Estimates, from a fitted model

For each compound: ML-estimated thermal conductivity [W/(m K)]; ML-estimated mean atomic volume [Å³]; ML-estimated melting temperature T_m [K]; ML-estimated enthalpy of formation [eV/atom]; ML-estimated Debye temperature [K]
CoNb4Te8: 1.8 25 1400 -0.56 209
Sc2CeNi4Sb13: 9 22 1200 -0.48 265
KBiTeO: 0.9 28 980 -1.03 162
Ba2Sr0.3Ca0.7WO6 (R-3): 2.0 15.0 2300 -3.05 362
Gd2.96Pb0.04Fe5O12: 4.4 12.1 1900 -2.54 492
YPPd: 3.1 18.0 1900 -1.37 323
Hg3Te2ICl (C2): 0.28 32 700 -0.40 107
CaBa2Bi2: 0.9 42 1400 -1.06 154
ZnSe0.25Te0.75: 5.8 27 1500 -0.66 236
TbHo2O4: 3.3 14.7 2500 -3.84 384
Cu3NbPt3.88Se0.12: 30 14.1 1500 -0.33 293
Hf2Bi2S7: 1.2 24 1400 -1.09 204
GePd4As12: 5.5 19.3 950 -0.24 277
Sn0.91In0.09Te: 1.7 32 920 -0.30 190
EuNi2Sn2: 17 20 1400 -0.51 218
Rb2HgCl4: 0.62 33 640 -1.64 114